Output of a DFT surrogate for real and hypothetical materials (not simulated directly).

C12H14Ga2O2 (P-1) by ML-r²SCAN with spin–orbit coupling → r2SCAN E_g w/ SOC 3.6 eV
AgCaF4Rb (Imma) by ML-r²SCAN with spin–orbit coupling → r2SCAN E_g w/ SOC 2.9 eV
C10H20BrPO3 (Cc) by ML-r²SCAN with spin–orbit coupling → r2SCAN E_g w/ SOC 5.1 eV
Cu2Mn3PbRuS15Si2 (P-1) by ML-r²SCAN with spin–orbit coupling → r2SCAN E_g w/ SOC 0.2 eV
Sr3Bi2S6 (R-3m) by ML-r²SCAN with spin–orbit coupling → r2SCAN E_g w/ SOC 0.8 eV
BCaLi4O6Y (P21/c) by ML-r²SCAN with spin–orbit coupling → r2SCAN E_g w/ SOC 5.2 eV
AuClCo3H5N (P21/m) by ML-r²SCAN with spin–orbit coupling → r2SCAN E_g w/ SOC 0.9 eV
Ge2Hf2O13Sr7 (Ibam) by ML-r²SCAN with spin–orbit coupling → r2SCAN E_g w/ SOC 2.4 eV
LaN6Nb3O3Y2 (C2) by ML-r²SCAN with spin–orbit coupling → r2SCAN E_g w/ SOC 1.3 eV
thallium monosulfide (TlS) (I4/mcm) by ML-r²SCAN with spin–orbit coupling → r2SCAN E_g w/ SOC 0.6 eV
Ge7S48Si16Sn (C2) by ML-r²SCAN with spin–orbit coupling → r2SCAN E_g w/ SOC 2.2 eV
Li6PtRh2S8 (I4/mmm) by ML-r²SCAN with spin–orbit coupling → r2SCAN E_g w/ SOC 0.8 eV
I4K10O3 (P31m) by ML-r²SCAN with spin–orbit coupling → r2SCAN E_g w/ SOC 1.8 eV
Al2STe2 (I41md) by ML-r²SCAN with spin–orbit coupling → r2SCAN E_g w/ SOC 2.2 eV
I2S2Sn3 (Cm) by ML-r²SCAN with spin–orbit coupling → r2SCAN E_g w/ SOC 1.0 eV
AcWN3 (Ama2) by ML-r²SCAN with spin–orbit coupling → r2SCAN E_g w/ SOC 1.2 eV
BiPdScSe3 (P21/m) by ML-r²SCAN with spin–orbit coupling → r2SCAN E_g w/ SOC 0.1 eV
C8H16Br2As4O2 (P21) by ML-r²SCAN with spin–orbit coupling → r2SCAN E_g w/ SOC 3.0 eV
Br2C4PdRb2S4 (P21) by ML-r²SCAN with spin–orbit coupling → r2SCAN E_g w/ SOC 1.7 eV
Cu2O19Re2Se5 (C2/c) by ML-r²SCAN with spin–orbit coupling → r2SCAN E_g w/ SOC 1.3 eV
GdN3W (C2/c) by ML-r²SCAN with spin–orbit coupling → r2SCAN E_g w/ SOC 2.6 eV
HgK2O2 (I4/mmm) by ML-r²SCAN with spin–orbit coupling → r2SCAN E_g w/ SOC 2.4 eV
BrCaCsI2 (P4/mmm) by ML-r²SCAN with spin–orbit coupling → r2SCAN E_g w/ SOC 4.2 eV
GaK2NaS3 (R-3c) by ML-r²SCAN with spin–orbit coupling → r2SCAN E_g w/ SOC 3.2 eV
F4HfN2 (P-1) by ML-r²SCAN with spin–orbit coupling → r2SCAN E_g w/ SOC 6.0 eV
RbSc2Br7 (P-1) by ML-r²SCAN with spin–orbit coupling → r2SCAN E_g w/ SOC 3.2 eV
BaNd2ZnO5 (I4/mcm) by ML-r²SCAN with spin–orbit coupling (remark: 4f levels left out) → r2SCAN E_g w/ SOC 3.5 eV
Zn8TeSe2S5 (P-4) by ML-r²SCAN with spin–orbit coupling → r2SCAN E_g w/ SOC 2.0 eV
Cs3H6Rb3S9Se5Zn8 (Pm) by ML-r²SCAN with spin–orbit coupling → r2SCAN E_g w/ SOC 2.7 eV
AsO5Sb (Pmmm) by ML-r²SCAN with spin–orbit coupling → r2SCAN E_g w/ SOC 2.6 eV
ordered Mg2SBr1.5Cl0.5 (P-1) by ML-r²SCAN with spin–orbit coupling → r2SCAN E_g w/ SOC 4.3 eV
Ag2Nb4O19Ru4 (P-1) by ML-r²SCAN with spin–orbit coupling → r2SCAN E_g w/ SOC 0.4 eV